Ga0.5In0.5P/In0.125Al0.0625Ga0.8125As0.4375P0.5625 interface, (001) orientation, at the in-plane lattice constant of GaAs / ML-HSE06 with spin–orbit coupling (remark: this method failed a lab check) / CBM of In0.125Al0.0625Ga0.8125As0.4375P0.5625 relative to In0.5Ga0.5P: 0.1 eV
(111)-oriented Au1 Mg4 Pt1 surface (P4/mmm) / ML-DFT-r2SCAN / work function φ: 3.7 eV
Yb3Si5 on AlGaN2(10-10) / ML-r²SCAN with HSE06 band edges (remark: this method failed a lab check) / barrier height Φ_Bn: 1.7 eV
Y0.5La0.5InO3/KNbO3 interface, (001) orientation, at the in-plane lattice constant of LaScO3 / an ML model of a dielectric-dependent hybrid with spin–orbit coupling (remark: this method failed a lab check) / CBM of KNbO3 relative to La0.5Y0.5InO3: -1.9 eV
Al(110) contact to 1L MoTe2 / ML-r²SCAN+rVV10 with HSE06 band edges (remark: this method failed a lab check) / barrier height Φ_Bn: 0.4 eV
Cs2 F3 La4 Mn2 N3 (P1), N diffusing interstitially, path: the easiest / ML-r²SCAN on a learned potential's paths / barrier height for migration: 0.9 eV
Cu1 O6 Sn2 Sr1 (Cmmm) / ML-r²SCAN, quasi-harmonic to first order / r²SCAN orientation-averaged coefficient of linear thermal expansion at 300 K: 7 10⁻⁶/K
Cu2Ge2O5 (P2/m) / ML-DFT-r2SCAN / electronic part of the relative permittivity (ε_el): 4.6
Al2 Sn1 Te1 (I-42d), Sn-on-Te antisite defect, Δμ at the growth limit of lowest defect ΔH_f / ML-r²SCAN+rVV10 with HSE06 band edges (remark: further charges may be stable) / formation energy for E_F in the middle of the band gap: 0.9 eV
BaPdPt2O6 (Cmmm), Pd on Ba's site / ML-DFT-HSE06 (remark: further charges may be stable) / trap level E_t − E_v (0/−1): 0.9 eV
R-3m Ca2AsI(0001) on Fd-3m Ge(110) / ML-r²SCAN+rVV10 with HSE06 band edges / VBM of Ca2AsI relative to Ge: -0.9 eV
cubic AlP(110)/trigonal Tm2O2S(0001) interface / ML-r²SCAN+rVV10 with HSE06 band edges (remark: 4f levels left out) / VBM of AlP relative to Tm2O2S: 1.4 eV